{"compound": "amorphous SiO2/HfO2 with a dipole layer of Ta oxide (10.9×10¹⁴ cations/cm²)", "method": "ML-r2SCAN", "remark": "a learned potential made the glass; this method failed a lab check; the HfO2 is largely crystalline", "threshold shift [V]": -0.220}
{"compound": "stack with a mixed oxide of calcium (50%) and indium (50%) between amorphous SiO2 and amorphous HfO2", "method": "ML-r2SCAN", "remark": "a learned potential made the glass; this method failed a lab check; the HfO2 is largely crystalline", "threshold shift [V]": -0.582}
{"compound": "stack with a mixed oxide of lutetium (50%) and uranium (50%) between amorphous SiO2 and amorphous HfO2", "method": "ML-r2SCAN", "remark": "a learned potential made the glass; this method failed a lab check; the HfO2 is largely crystalline", "threshold shift [V]": -0.103}
{"compound": "stack with a mixed oxide of thorium (50%) and phosphorus (50%) between amorphous SiO2 and amorphous HfO2", "method": "ML-r2SCAN", "remark": "a learned potential made the glass; this method failed a lab check; the HfO2 is largely crystalline", "threshold shift [V]": -0.422}
{"compound": "stack with a mixed oxide of lead (75%) and calcium (25%) between amorphous SiO2 and amorphous HfO2", "method": "ML-r2SCAN", "remark": "a learned potential made the glass; this method failed a lab check; the HfO2 is largely crystalline", "threshold shift [V]": -0.913}
{"compound": "stack with a mixed oxide of indium (75%) and technetium (25%) between amorphous SiO2 and amorphous HfO2", "method": "ML-r2SCAN", "remark": "a learned potential made the glass; this method failed a lab check; the HfO2 is largely crystalline", "threshold shift [V]": -0.157}
{"compound": "stack with a mixed oxide of carbon (50%) and ytterbium (50%) between amorphous SiO2 and amorphous HfO2", "method": "ML-r2SCAN", "remark": "a learned potential made the glass; this method failed a lab check; the HfO2 is largely crystalline", "threshold shift [V]": -0.293}
{"compound": "stack with a mixed oxide of indium (75%) and beryllium (25%) between amorphous SiO2 and amorphous HfO2", "method": "ML-r2SCAN", "remark": "a learned potential made the glass; this method failed a lab check; the HfO2 is largely crystalline", "threshold shift [V]": -0.110}
{"compound": "stack with a mixed oxide of thorium (75%) and tungsten (25%) between amorphous SiO2 and amorphous HfO2", "method": "ML-r2SCAN", "remark": "a learned potential made the glass; this method failed a lab check; the HfO2 is largely crystalline", "threshold shift [V]": -0.311}
{"compound": "stack with a mixed oxide of magnesium (75%) and cesium (25%) between amorphous SiO2 and amorphous HfO2", "method": "ML-r2SCAN", "remark": "a learned potential made the glass; this method failed a lab check; the HfO2 is largely crystalline", "threshold shift [V]": -0.841}
{"compound": "amorphous SiO2/HfO2 with an oxide layer of Zr, at 10.9×10¹⁴ cations/cm²", "method": "ML-r2SCAN", "remark": "a learned potential made the glass; this method failed a lab check; the HfO2 is largely crystalline", "threshold shift [V]": -0.091}
{"compound": "amorphous SiO2/HfO2 with an oxide layer of 50% In and 50% Mg", "method": "ML-r2SCAN", "remark": "a learned potential made the glass; this method failed a lab check; the HfO2 is largely crystalline", "threshold shift [V]": -0.270}
{"compound": "stack with a mixed oxide of europium (75%) and lithium (25%) between amorphous SiO2 and amorphous HfO2", "method": "ML-r2SCAN", "remark": "a learned potential made the glass; this method failed a lab check; the HfO2 is largely crystalline", "threshold shift [V]": -0.580}
{"compound": "stack with a mixed oxide of cesium (50%) and titanium (50%) between amorphous SiO2 and amorphous HfO2", "method": "ML-r2SCAN", "remark": "a learned potential made the glass; this method failed a lab check; the HfO2 is largely crystalline", "threshold shift [V]": -1.132}
{"compound": "amorphous SiO2/HfO2 with an oxide layer of 75% Ba and 25% Ag", "method": "ML-r2SCAN", "remark": "a learned potential made the glass; this method failed a lab check; the HfO2 is largely crystalline", "threshold shift [V]": -1.344}
{"compound": "stack with a mixed oxide of polonium (75%) and strontium (25%) between amorphous SiO2 and amorphous HfO2", "method": "ML-r2SCAN", "remark": "a learned potential made the glass; this method failed a lab check; the HfO2 is largely crystalline", "threshold shift [V]": -0.943}